Estimated by a model fitted to DFT

compound & method & remark & work of separation [J/m2] \\
\hline
PtCoO$_2$ (0001)/LaCd (111) interface & ML-predicted r2SCAN+rVV10 & - & 4.6 \\
Ho (10$\bar{1}$0)/NbAs (101) interface & ML-predicted r2SCAN+rVV10 & - & 3.59 \\
Mo$_3$Te$_4$ (10$\bar{1}$1)/SrMg (111) interface & ML-predicted r2SCAN+rVV10 & - & 1.72 \\
AlAs (100)/MgO (100) interface & ML-predicted r2SCAN+rVV10 & - & 0.94 \\
Cr$_3$C (001)/ZnO (10$\bar{1}$0) interface & ML-predicted r2SCAN+rVV10 & this method failed a lab check: work of separation & 3.33 \\
LuPd (100)/CuCl (100) interface & ML-predicted r2SCAN+rVV10 & this method failed a lab check: work of separation & 2.79 \\
Ag$_3$Sn (001)/Ru$_5$Si$_3$ (100) interface & ML-predicted r2SCAN+rVV10 & - & 2.75 \\
WS$_2$ (0001)/AlInN$_2$ (010) [wurtzite (10-10)] interface & ML-predicted r2SCAN+rVV10 & - & 0.64 \\
LaBi (100)/PdSi (101) interface & ML-predicted r2SCAN+rVV10 & - & 1.51 \\
PtSe$_2$ (0001)/SrPd$_2$ (111) interface & ML-predicted r2SCAN+rVV10 & - & 1.4 \\
Ir$_3$Si$_4$ (100)/La$_4$Ti$_3$O$_{12}$ (0001) interface & ML-predicted r2SCAN+rVV10 & this method failed a lab check: work of separation & 1.26 \\
Cu$_6$Sn$_5$ (100)/ZrTe$_3$ (001) interface & ML-predicted r2SCAN+rVV10 & - & 0.74 \\
LaSe (100)/ScPtSb (100) interface & ML-predicted r2SCAN+rVV10 & this method failed a lab check: work of separation & 1.76 \\
TiAl-ended Ti$_3$AlN (111) with a Sn (100) overlayer & ML-predicted r2SCAN+rVV10 & this method has passed no lab check, and failed one on pairs that react & 2.65 \\
Fd-3m LuIr2(111) on Pn-3m Ag2O(110) & ML-predicted r2SCAN+rVV10 & this method failed a lab check: work of separation & 4.16 \\
Fm-3m Co2MnGa(110) on I4/mmm La2BiO2(101) & ML-predicted r2SCAN+rVV10 & - & 1.78 \\